Surrogate-model predictions

Compound, Theory, Remark, Work of separation [J/m²]
Sc(0001) bonded to CaWO4(112) (scheelite structure), estimated r2SCAN+rVV10, this method failed a lab check: a work of adhesion's change between two substrates, 2.4
tetragonal HfH2(112) grown on cubic SiC2N4(100), estimated r2SCAN+rVV10, this method failed a lab check: work of separation, 2.23
Fm-3m PtIn2(110) on P-31c Ti6O(10-10), estimated r2SCAN+rVV10, -, 3.2
cubic LaPb3(110) grown on hexagonal Ru(10-11), estimated r2SCAN+rVV10, -, 2.85
cubic TiN(100) grown on tetragonal AgLaOS(102), estimated r2SCAN+rVV10, this method failed a lab check: work of separation, 1.22
P42/mnm MnF2(100) on F-43m SiC(100), estimated r2SCAN+rVV10, -, 1.78
Fd-3m YRh2(110) on Fm-3m NiSi2(110), estimated r2SCAN+rVV10, -, 3.63
Fm-3m TiC(100) on P-3m1 PtS2(0001), estimated r2SCAN+rVV10, this method failed a lab check: work of separation, 0.74
antifluorite Ir2P(110) grown on L12 NbRh3(110), estimated r2SCAN+rVV10, -, 4.97
NaCl-type ThP(100) grown on rhombohedral NaHF2(01-12), estimated r2SCAN+rVV10, this method failed a lab check: work of separation, 0.6
L12 ThRh3(111) grown on face-centered cubic Pb(111), estimated r2SCAN+rVV10, -, 2.53
body-centered cubic Nb(110) grown on cubic TmMg(100), estimated r2SCAN+rVV10, -, 2.88